Machine-learning estimates, not calculations

Compound	Space group	Case	Functional	Remark	Result
HfO2	Pca21	Mo on Hf's site next to Na on Hf's site	surrogate HSE06	shallow levels aren't counted	-3/-4 ionization level above the VBM 5.03 eV
low quartz (SiO2)	-	sodium interstitial beside a vacant silicon site	ML-HSE06	shallow levels aren't counted	transition level for -1/-2 relative to the VBM 4.41 eV